Estimates for ideal, clean interfaces

ML-estimated r2SCAN+rVV10 gives Pb(001)/tetragonal zirconia-type HfO₂(001) (remark: this method failed a lab check: a work of adhesion's change between two substrates) an ideal work of separation of 0.46 J/m2.

ML-estimated r2SCAN+rVV10 predicts that a V₃B₂(100)/Sm(0001) stack has an ideal work of separation of 3.45 J/m2.

ML-estimated r2SCAN+rVV10 gives La(001)/MgB-terminated MgB₂(101̄4) (remark: this method has passed no lab check, and failed one on pairs that react) an ideal work of separation of 2.39 J/m2.

ML-estimated r2SCAN+rVV10 predicts that Pnma Ru2Si(100) on Cmc21 K2Se3(010) (remark: this method failed a lab check: work of separation) has an ideal work of separation of 2.84 J/m2.